Compound, Symmetry, Case, Method, Ionization potential [eV]
Sc2S3(10-2) surface, "P2_1/m, No. 11", from the bulk band edges, ML-HSE, 6.72
PbGeS2(110) surface, "P2_1/c, No. 14", from the bulk band edges, ML-r²SCAN, 5.07
N(111) surface, "Fd-3m, No. 227", from the bulk band edges, ML-r²SCAN, 9.09
Cs2Cr2O7(001) surface, "C2/m, No. 12", from the bulk band edges, ML-HSE, 7.48
CuFeO2(101) surface, "Pca2_1, No. 29", from the bulk band edges, ML-r2SCAN+U, 5.42
Ca4IrO6(11-20) surface, "R-3c, No. 167", from the bulk band edges, ML-r²SCAN, 2.97
Li3IMnN3(0001) surface, "P3, No. 143", from the bulk band edges, ML-r²SCAN, 5.57
Ca2Cd2SSe3(001) surface, "C2, No. 5", from the bulk band edges, ML-r2SCAN+rVV10, 6.08
K2CoCOI5(011) surface, "Pnma, No. 62", from the bulk band edges, ML-HSE, 6.28
Ce3AgSiS7(11-20) surface, "P6_3, No. 173", from the bulk band edges, ML-HSE, 5.47
clinopyroxene CaCoGe2O6(110) surface, -, from the bulk band edges, ML-HSE, 7.24
Ba3Sr5MnTi7O24(31-1) surface, "C2/m, No. 12", from the bulk band edges, ML-HSE, 6.81